Formula  Space group  Method  Volume-normalised absorption cross-section of a small spherical particle in water over 400–700 nm [μm²/μm³]
SrLa13Zn9Cu3Ge4Ir4  I4/mmm  ML-r2SCAN meta-GGA  17
Y3Ge  P21/m  ML-r2SCAN meta-GGA  18
Co5Pd2Ca5  C2/m  ML-r2SCAN meta-GGA  21
Sr2LaV3  Cmmm  ML-r2SCAN meta-GGA  20
PtRu2Ta3  Cmmm  ML-r2SCAN meta-GGA  9
Pt7PdZnAl10Ca5  P-3m1  ML-r2SCAN meta-GGA  29
PrMg2Cu9  P63/mmc  ML-r2SCAN meta-GGA  22
Ca2Al4GeIr4Au  I-42m  ML-r2SCAN meta-GGA  20
Mg2ZnIn3  Cm  ML-r2SCAN meta-GGA  5.4
PdRuMg4Sr2  Amm2  ML-r2SCAN meta-GGA  26
Mg3Hf3GeS9  Pm-3m  ML-r²SCAN+rVV10  4.5
Mn2Ti2TaHfC5  P2/m  ML-r2SCAN meta-GGA  13
Sn9Ga3Y20  Cccm  ML-r2SCAN meta-GGA  18
Pt3Pd3Nb2  P-6m2  ML-r2SCAN meta-GGA  7.1
AuCu2Mg  Pmmn  ML-r2SCAN meta-GGA  24
GePd8Cu2  C2/m  ML-r2SCAN meta-GGA  17